Surrogate-model predictions

formula & space group & case & method & remark & result \\
\hline
Al2O3 & R-3c & iodine migration by the vacancy mechanism, corundum, on O's site, paired with a vacancy of O, charge +3 & ML-estimated r2SCAN & - & migration barrier 3.48 eV \\
wurtzite GaN & - & single N vacancy adjacent to an extra F atom between lattice sites & ML-estimated HSE06 & shallow levels aren't counted & (+2/0) level measured from the valence band maximum 1.19 eV \\